| compound | method | remark | density [g/cm^3] |
|---|---|---|---|
| a-Fe63Co14Ni9B14 | ML-r2SCAN meta-GGA | a learned potential made the glass | 7.71 |
| non-crystalline (TeO2)0.81(Al2O3)0.19 | ML-r²SCAN+rVV10 | a learned potential made the glass | 4.89 |